{"compound": "glassy Si0.71Mg0.16Nb0.13O1.905", "method": "ML-r²SCAN+rVV10", "remark": "a learned potential made the glass", "E [GPa]": 69}
{"compound": "glassy Zr0.82La0.18O1.91", "method": "ML-r²SCAN+rVV10", "remark": "a learned potential made the glass", "E [GPa]": 126}
{"compound": "melt-quenched amorphous B16Co12Nb72", "method": "ML-r2SCAN", "remark": "a learned potential made the glass; the modulus is about 15% above a fully relaxed glass's", "E [GPa]": 143}
{"compound": "glassy Bi22Ge3Hf29Se46", "method": "ML-r²SCAN+rVV10", "remark": "a learned potential made the glass", "E [GPa]": 45.0}
{"compound": "melt-quenched amorphous 53CaO·47TeO2", "method": "ML-r²SCAN+rVV10", "remark": "a learned potential made the glass", "E [GPa]": 49.2}
{"compound": "glassy Si0.48B0.27Na0.25O1.49", "method": "ML-r²SCAN+rVV10", "remark": "a learned potential made the glass", "E [GPa]": 43.8}
{"compound": "glassy Ag18Si5Te77", "method": "ML-r²SCAN+rVV10", "remark": "a learned potential made the glass", "E [GPa]": 27.4}
{"compound": "amorphous Sb28Ge10Sn13Se49", "method": "ML-r²SCAN+rVV10", "remark": "a learned potential made the glass", "E [GPa]": 24.8}
{"compound": "glassy As13S7Se54Si26", "method": "ML-r²SCAN+rVV10", "remark": "a learned potential made the glass", "E [GPa]": 13.5}
{"compound": "amorphous Si58C42 at 2.500 g/cm³", "method": "ML-r²SCAN+rVV10", "remark": "a learned potential made the glass", "E [GPa]": 194}
{"compound": "melt-quenched amorphous B10Fe86Ta4", "method": "ML-r2SCAN", "remark": "a learned potential made the glass; the modulus is about 15% above a fully relaxed glass's", "E [GPa]": 155}
{"compound": "amorphous C76Si24 at 2.890 g/cm³", "method": "ML-r²SCAN+rVV10", "remark": "a learned potential made the glass", "E [GPa]": 332}
{"compound": "glassy Sn0.44In0.44Ge0.12O1.78", "method": "ML-r²SCAN+rVV10", "remark": "a learned potential made the glass", "E [GPa]": 113}
{"compound": "glassy Hf0.49Al0.43Si0.08O1.785", "method": "ML-r²SCAN+rVV10", "remark": "a learned potential made the glass", "E [GPa]": 146}
{"compound": "glassy Al0.53Hf0.33Sr0.14OxNy (N/(N+O) = 0.46)", "method": "ML-r²SCAN+rVV10", "remark": "a learned potential made the glass", "E [GPa]": 139}
{"compound": "glassy Hf0.68Al0.21Mg0.11O1.785", "method": "ML-r²SCAN+rVV10", "remark": "a learned potential made the glass", "E [GPa]": 151}
{"compound": "amorphous Te82Pt18 oxynitride with 38% N", "method": "ML-r²SCAN+rVV10", "remark": "a learned potential made the glass", "E [GPa]": 45.3}
{"compound": "glassy P0.61Pb0.39O1.915", "method": "ML-r²SCAN+rVV10", "remark": "a learned potential made the glass", "E [GPa]": 38.0}
{"compound": "glassy As6Ge4Se84Ta6", "method": "ML-r²SCAN+rVV10", "remark": "a learned potential made the glass", "E [GPa]": 14.1}
{"compound": "amorphous Ga20Hf71Se9", "method": "ML-r²SCAN+rVV10", "remark": "a learned potential made the glass", "E [GPa]": 104}
{"compound": "glassy C-H (20 at.% H, balance C, 2.412 g/cm3)", "method": "ML-r²SCAN+rVV10", "remark": "a learned potential made the glass", "E [GPa]": 337}
{"compound": "amorphous Y29Hf27Si23Pb21 oxide", "method": "ML-r²SCAN+rVV10", "remark": "a learned potential made the glass", "E [GPa]": 82}
{"compound": "glassy As18Sb11Se24W47", "method": "ML-r²SCAN+rVV10", "remark": "a learned potential made the glass", "E [GPa]": 75}
{"compound": "amorphous Ta77P14Sn9 oxide", "method": "ML-r²SCAN+rVV10", "remark": "a learned potential made the glass", "E [GPa]": 85}